Formula, Space group, System, Functional, 50% quantile of the κL-weighted phonon frequency distribution [cm⁻¹]
BiTe2AsS, "P1, no. 1", at 300 K, ML-r²SCAN+rVV10, 25
Eu2GeS4, "I-42m, no. 121", at 300 K, ML-r²SCAN+rVV10, 31
Hf4S7O, "C2/m, no. 12", at 300 K, ML-r²SCAN, 39
InMnCuTe3, "R3, no. 146", at 300 K, ML-r²SCAN, 25